Values estimated by a neural network for real and hypothetical materials (not simulated directly)

With ML-r2SCAN+D3, we obtain for As26Si18Ga11S40Se5 glass (remark: a learned potential made the glass) a predicted bandgap without tail states of 1.9 eV.